Estimated by a model fitted to DFT

At the ML-estimated r2SCAN+rVV10 level, the scheelite-type YLF (112)–aluminum (111) interface (remark: this method failed a lab check: a work of adhesion's change between two substrates) shows an ideal work of separation of 0.37 J/m^2.
At the ML-estimated r2SCAN+rVV10 level, cubic yttrium monoselenide (100) on a hexagonal ThNi2 (10-11) substrate shows an ideal work of separation of 1.37 J/m^2.